Wherever a method is named below, the value is a machine-learned estimate of what it would give, not a calculation or measurement. Some random noise has been added.

For a system consisting of Pt3Sn(111)/O-ended delafossite-type PdCoO2(0001) with an amount of O equivalent to 1/4 ML between film and substrate (remark: not checked against measurements), the ML-predicted r2SCAN interfacial work of separation is 1.2 J/m2.
The ML-predicted r2SCAN prediction for the segregation energy (minimum dopant energy over interface sites minus its energy within the semiconductor) of the Se_Si substitutional defect at the interface that SiGe(110) forms with TiSi (FeB type) (remark: an idealized interface) is -2.7 eV.
The ML-predicted HSE06 data give the neutral complex binding energy for a pair of adjacent defects in CaF2 comprising the Sb-on-F substitution and Bi at a site normally held by F as 2.08 eV.
Question: For the Bi(0001)/B-ended ZrB2(0001) (aluminium diboride structure) boundary decorated with P at 1 monolayer coverage (remark: this method has passed no lab check, and failed one on pairs that react), what is the work of separation in ML-predicted r2SCAN+rVV10? Answer: 0.7 J/m².
[ML-predicted HSE06] The association energy (energy released on pairing, with all species neutral) for a defect pair in anatase TiO2 with Zr on the Ti sublattice next to interstitial Ru is 0.5 eV.
As for a single Fe interstitial placed at the V3Ge (relaxed from COD 1538974)-on-Si(001) interface (remark: an idealized interface), the segregation energy (final minus initial energy as the dopant leaves the semiconductor interior for the best interface site) with ML-predicted r2SCAN comes out at -1.9 eV.
If ML-predicted r2SCAN is used for the CuAu(101)/V2C(110) (ζ-Fe2N structure) interface with S at 11.7 atoms per nm² (remark: not checked against measurements), the resulting relaxed work of separation (cost per unit area of detaching the film, with the impurity on the more favourable face) is about 0.8 J/m2.
If ML-predicted r2SCAN is used for W (bcc) on Si(110) with interstitial Zr at the interface (remark: an idealized interface), the resulting segregation energy (final minus initial energy as the dopant leaves the semiconductor interior for the best interface site) is -2.6 eV.
